# Predictions of a model fitted to DFT for possibly hypothetical materials

- tungsten disilicide (110)/1L zirconium trisulfide contact: ML-r2SCAN+rVV10 with HSE06 band edges (remark: this method failed a lab check) electron barrier 0.1 eV
- amorphous Co45Ag27Ti28: ML-r²SCAN (remark: a learned potential made the glass) formation energy 0.1 eV/atom